Mn2AuTe6 (space group No. 58) / ML-r2SCAN / interband ε$_2$ at 1.25 eV: 22
Sc3Ag4Zn2Al2 (space group P-3m1) / ML-r2SCAN / interband ε$_2$ at 1.25 eV: 27
Hf$_2$V$_2$C$_3$ (space group R$\bar{3}$m, #166) / ML-r2SCAN / interband ε$_2$ at 1.25 eV: 27
Y$_2$Ru$_5$InSn$_2$ (space group R$\bar{3}$m, #166) / ML-r2SCAN / interband ε$_2$ at 1.25 eV: 19